SnAs glass (atomic ratio Sn:As = 12:88); ML-r²SCAN+rVV10 (remark: a learned potential made the glass); density: 5.2 g/cm³
TiAsSeS glass (atomic ratio Ti:As:Se:S = 6:9:72:13); ML-r²SCAN+rVV10 (remark: a learned potential made the glass); density: 4.0 g/cm³
Sc19.2La15.7Ti4.3O60.9 glass; ML-r²SCAN+rVV10 (remark: a learned potential made the glass); density: 5.1 g/cm³
amorphous Co72W22C6; ML-r²SCAN (remark: a learned potential made the glass); density: 11.9 g/cm³
CoAlH glass (atomic ratio Co:Al:H = 59:31:10); ML-r²SCAN (remark: a learned potential made the glass); density: 6.4 g/cm³
amorphous Ca47Si27Al26 oxide; ML-r²SCAN+rVV10 (remark: a learned potential made the glass); density: 2.9 g/cm³
Ta19.3Al6.2Hf5.6O68.8 glass; ML-r²SCAN+rVV10 (remark: a learned potential made the glass); density: 7.3 g/cm³
Zr18.8Sc5.7Hf4.7Ta4.4O66.4 glass; ML-r²SCAN+rVV10 (remark: a learned potential made the glass); density: 6.3 g/cm³